# Values estimated by a neural network for real and hypothetical materials

We ran ML-r²SCAN with HSE06 band edges on an Y₅Si₃/AlP(001) Schottky junction (remark: this method failed a lab check) and found that its electron Schottky barrier is 0.3 eV.